formula, space group, case, theory, remark, result
hexagonal Zr₈Mo₁₁N₂₂, "P6₃/mmc, no. 194", -, ML-r2SCAN, -, shear modulus of elasticity 162 GPa
monoclinic Ta₄VCr₄Te₁₆(001) surface, "P2₁/m, no. 11", -, ML-r²SCAN+rVV10, -, surface energy σ 0.20 J/m²
ZnS0.4375Se0.375Te0.1875/GaAs on GaAs(001), -, -, ML-HSE06 with spin–orbit coupling, this method failed a lab check, conduction band discontinuity ΔEc (positive if higher in GaAs) -0.18 eV
a-Ge₀.₄Ti₀.₃₃Hf₀.₂₁La₀.₀₆O₁.₉₇, -, -, ML-r²SCAN+rVV10, a learned potential made the glass, modulus of elasticity 91 GPa
monoclinic ReH₄(001) surface, "P2/c, no. 13", from the bulk band edges, ML-HSE06, -, ionization potential 6.26 eV
In0.1875Al0.25Ga0.5625As/In0.125Al0.8125Ga0.0625As0.625P0.25Sb0.125 on GaAs0.5P0.5(001), -, -, ML-HSE06 with spin–orbit coupling, this method failed a lab check, conduction band discontinuity ΔEc (positive if higher in In₀.₁₂₅Al₀.₈₁₂₅Ga₀.₀₆₂₅As₀.₆₂₅P₀.₂₅Sb₀.₁₂₅) -0.23 eV
In(101)/Zr-ended SrZrO₃(101) interface, -, -, ML-r²SCAN+rVV10 with HSE06 band edges, -, φBn 1.62 eV
monoclinic Li₂YScS₄, "P2/m, no. 10", -, ML-r2SCAN, -, estimated bandgap 1.94 eV
"β-Al₁.₂₅In₀.₂₅Ga₀.₅O₃–β-Al₀.₂₅In₀.₅Ga₁.₂₅O₃ heterointerface, strained to β-Al₀.₇₅Ga₁.₂₅O₃ (2̄01)", -, -, an ML model of a dielectric-dependent hybrid with spin–orbit coupling, this method failed a lab check, valence band discontinuity ΔEv (positive if higher in β-Al₁.₂₅In₀.₂₅Ga₀.₅O₃) -0.52 eV
monolayer PtSe₂/Sn(101), -, -, ML-r²SCAN+rVV10, -, unrelaxed work of adhesion 0.48 J/m²
orthorhombic Na₂PH₂₇S₂N₈, "Pnnm, no. 58", -, ML-r²SCAN+rVV10, -, shear modulus of elasticity 6.8 GPa
cubic ZrO₂(111) with an orthorhombic CaNb₂O₄(100) overlayer, -, -, ML-r²SCAN+rVV10 with HSE06 band edges, -, valence band discontinuity ΔEv (positive if higher in CaNb₂O₄) 4.29 eV
tetragonal Tl₇AtIrCl₉, "I4̄m2, no. 119", -, ML-HSE06, -, high-frequency dielectric constant 4.47
DyRhSb2, P4/nmm, (102) surface, ML-r2SCAN, -, vacuum work function 4.17 eV
tetragonal Zn₂₈AgSb₂₁Te₉Se, "I4̄2m, no. 121", -, ML-r²SCAN+rVV10, -, estimated bandgap 0.56 eV
monolayer WSSe (S side down)/Al(100), -, -, ML-r²SCAN+rVV10, -, unrelaxed work of adhesion 0.39 J/m²